crystal, space group, functional, result
cubic magnesium iridium arsenide Mg2IrAs, F-43m, ML-DFT-r2SCAN, direction-averaged coefficient of linear thermal expansion (CLTE) at 300 K 17.9 ×10⁻⁶ K⁻¹
triclinic Ba2CaSO6, P-1, ML-DFT-r2SCAN, direction-averaged coefficient of linear thermal expansion (CLTE) at 300 K 12.7 ×10⁻⁶ K⁻¹
rhombohedral mercury zinc telluride HgZnTe2, R3m, ML-r²SCAN+rVV10, direction-averaged coefficient of linear thermal expansion (CLTE) at 300 K 6.2 ×10⁻⁶ K⁻¹
tetragonal niobium platinum silicide Nb4Pt4Si7, I4/mmm, "ML-r²SCAN, quasi-harmonic to first order", α_V/3 at 300 K (r2SCAN) 8.0 ×10⁻⁶ K⁻¹
orthorhombic copper iron nitride CuFe5N4, Pmm2, ML-DFT-r2SCAN, direction-averaged coefficient of linear thermal expansion (CLTE) at 300 K 8.5 ×10⁻⁶ K⁻¹
orthorhombic C12H20BPSi, Cmce, "ML-r²SCAN+rVV10, quasi-harmonic to first order", α_V/3 at 300 K (r2SCAN) 27.5 ×10⁻⁶ K⁻¹
hexagonal Sr-Pd-Ag-In compound SrPd3AgIn, P-6m2, ML-DFT-r2SCAN, direction-averaged coefficient of linear thermal expansion (CLTE) at 300 K 14.3 ×10⁻⁶ K⁻¹
tetragonal Sr-Cu-Au-Zn compound SrCu8Au4Zn, I4/mcm, "ML-r²SCAN, quasi-harmonic to first order", α_V/3 at 300 K (r2SCAN) 16.5 ×10⁻⁶ K⁻¹
FePO4, Cmcm, "ML-r²SCAN, quasi-harmonic to first order", α_V/3 at 300 K (r2SCAN) 9.3 ×10⁻⁶ K⁻¹
orthorhombic strontium ruthenium telluride SrRu2Te5, Pca21, "ML-r²SCAN, quasi-harmonic to first order", α_V/3 at 300 K (r2SCAN) 10.9 ×10⁻⁶ K⁻¹
Pd4Se, P-421c, ML-DFT-r2SCAN, direction-averaged coefficient of linear thermal expansion (CLTE) at 300 K 14.5 ×10⁻⁶ K⁻¹
orthorhombic palladium germanide Pd2Ge, Pnnm, ML-DFT-r2SCAN, direction-averaged coefficient of linear thermal expansion (CLTE) at 300 K 13.4 ×10⁻⁶ K⁻¹
cubic Zn4B6O12Te, I-43m, ML-DFT-r2SCAN, direction-averaged coefficient of linear thermal expansion (CLTE) at 300 K 3.8 ×10⁻⁶ K⁻¹
Al4Ge3O12, P21212, ML-r²SCAN+U, direction-averaged coefficient of linear thermal expansion (CLTE) at 300 K 4.2 ×10⁻⁶ K⁻¹
orthorhombic magnesium dysprosium oxide MgDy2O4, Pcca, ML-DFT-r2SCAN, direction-averaged coefficient of linear thermal expansion (CLTE) at 300 K 8.6 ×10⁻⁶ K⁻¹
rhombohedral Gd3HfO5N, R3m, "ML-r²SCAN, quasi-harmonic to first order", α_V/3 at 300 K (r2SCAN) 7.0 ×10⁻⁶ K⁻¹